Estimated by a model fitted to DFT

Within surrogate DFT-HSE06, an Al–Mn defect pair (Al_Hf–Mn_i) in ferroelectric orthorhombic hafnium oxide is found to have a pair binding energy for neutral pair from neutral constituents (positive = bound) of 3.69 eV. A B–Ba defect pair (BZr–BaSi) in zircon (ZrSiO4) was studied in ML-DFT-HSE06, where its pair binding energy for (B_Zr–Ba_Si)[2+] from B_Zr[0] + Ba_Si[2+] (positive = bound) equals 2.51 eV. Diffusion of interstitial Sr in rutile germanium dioxide (q = +2) was studied in estimated DFT-r2SCAN, where its migration barrier equals 0.8 eV. Within ML-DFT-HSE06, a Hf–Na defect pair (HfIn–NaZn) in IGZO in P2/m, monoclinic (atomically ordered alloy) is found to have a pair binding energy for (Hf_In–Na_Zn)[+] from Hf_In[+] + Na_Zn[0] (positive = bound) of 0.18 eV. B on Al's site next to Te on N's site in wurtzite AlN in P63mc was studied in ML-estimated DFT-HSE06, where its pair binding energy for (B_Al–Te_N)[3+] from B_Al[+] + Te_N[2+] (positive = bound) equals 1.73 eV. Within surrogate DFT-HSE06, a Li–H defect pair (Li_Sn–H_i) in rutile tin dioxide is found to have a pair binding energy for E_F at the CBM (positive = bound) of 2.23 eV. A Hf–Sn defect pair (HfMg–SnMg) in magnesium oxide in Fm-3m, cubic was studied in estimated DFT-HSE06, where its pair binding energy for (Hf_Mg–Sn_Mg)[-] from Hf_Mg[0] + Sn_Mg[-] (positive = bound) equals 1.02 eV. Within ML-DFT-HSE06, a Te–Na defect pair (Te_C–Na_i) in diamond (carbon) (remark: shallow levels aren't counted) is found to have an E_c − ε(3+/2+) of 3.61 eV. As on O's site next to a vacancy of Hf in HfZrO4 in Pc (an ordered alloy) was studied in estimated DFT-HSE06, where its pair binding energy for (As_O–V_Hf)[5+] from As_O[5+] + V_Hf[0] (positive = bound) equals 6.76 eV. Bi migration by the interstitial mechanism in La2O3 in P-3m1 (hexagonal, charge -1) was studied in ML-DFT-r2SCAN, where its migration barrier equals 0.71 eV. Within ML-predicted DFT-r2SCAN, diffusion of interstitial Na in rhombohedral yttrium oxyfluoride (q = +1) is found to have a migration barrier of 1.97 eV. A Cl–Cr defect pair (Cl_Te–Cr_i) in zinc-blende cadmium telluride was studied in ML-predicted DFT-HSE06 (remark: shallow levels aren't counted), where its ε(+/0) − E_v equals 1.5 eV. Within ML-predicted DFT-HSE06, Al on B's site next to interstitial Co in h-BN in P63/mmc is found to have a pair binding energy for E_F at midgap (positive = bound) of 0.52 eV. An Y–Cl defect pair (Y_Si–Cl_i) in sinoite (disilicon dinitride oxide) was studied in surrogate DFT-HSE06, where its pair binding energy for (Y_Si–Cl_i)[-] from Y_Si[-] + Cl_i[0] (positive = bound) equals 0.95 eV. A P–F defect pair (P_O–F_i) in alpha-quartz silica in P3_221, trigonal was studied in ML-predicted DFT-HSE06 (remark: shallow levels aren't counted), where its ε(0/-) − E_v equals 5.2 eV. Diffusion of interstitial Hf in zinc-blende ZnTe (q = 0) was studied in estimated DFT-r2SCAN, where its migration barrier equals 1.42 eV.